Machine-learning estimates, not calculations

formula; symmetry; case; theory; result
Co; P63/mmc; K hopping via vacancies, hcp, on Co's site, paired with a vacancy of Co; surrogate r2SCAN; activation energy for migration 1.52 eV
Al2O3; -; As(O) diffusing via V(O) carrying total charge +1, θ-phase; ML-HSE06; kinetic barrier to long-range diffusion 2.81 eV
BN; F-43m; Cu on interstitial sites in charge state +2, zinc-blende; ML-estimated r2SCAN; diffusion barrier 1 eV
zinc-blende ZnTe; -; mobile interstitial Si in charge state -2; ML-estimated r2SCAN; migration barrier 0.88 eV
Y3Al5O12; Ia-3d; Cr interstitial, q = +1, garnet; estimated r2SCAN; migration barrier 0.6 eV
GeO2; P3121; diffusing Nb interstitials, q = +1, α-quartz; ML-predicted HSE06; long-range migration barrier 1.55 eV
GaSb; -; W on the Ga site paired with a Ga vacancy carrying total charge 0, zinc-blende; surrogate HSE06; diffusion barrier 1.99 eV
rock-salt MgO; -; Ag in interstitial configuration, q = +2; ML-r2SCAN; long-range migration barrier 0.92 eV
ZrO2; -; Mo interstitial in charge state +1, tetragonal; ML-predicted r2SCAN; migration enthalpy 2.09 eV
GaN; -; Ge_i, q = 0, wurtzite; ML-predicted r2SCAN; migration enthalpy 1.08 eV
zircon, ZrSiO4; -; Sc in interstitial configuration [+3]; estimated r2SCAN; migration barrier 0.59 eV
diamond; -; -1 state of diffusing Ga interstitials; estimated HSE06; migration barrier 3.61 eV
SrTiO3; -; F on O moving with a neighbouring V_O, q = +1, tetragonal; ML-predicted r2SCAN; migration enthalpy 1.86 eV
LiTaO3; -; interstitial Ca atoms, q = +2, rhombohedral; surrogate HSE06; hopping barrier for long-range diffusion 1.89 eV
gallium monophosphide; -; diffusion of interstitial vanadium, charge state +2; ML-r²SCAN; migration barrier 1.48 eV
HfO2; P21/c; substitutional Fe on the Hf sublattice diffusing with a Hf vacancy in the -3 charge state, monoclinic; ML-predicted r2SCAN; migration barrier 3.04 eV